Approximate values from a learned model for possibly hypothetical materials (not calculations):

- CeNa3F8 [Pm-3m], (1 1 0) facet: ML-r2SCAN+D4 work function 6.93 eV
- SrTiO3/LaAlxSc1−xO3 (x = 0.5) heterostructure (substrate: BaSn0.25Ti0.75O3(001)): an ML model of a dielectric-dependent hybrid+SOC (remark: this method failed a lab check) valence band offset ΔE_v (positive if lower in LaAl0.5Sc0.5O3) 0.38 eV
- single-layer α-In2Se3 (octahedral In down) supported on NbC(100): ML-r2SCAN+rVV10 W_ad (unrelaxed) 0.87 J m⁻²
- a-Fe62Al29Si9 (at.%): ML-DFT-r2SCAN (remark: a learned potential made the glass) volumetric mass density 5.92 g cm⁻³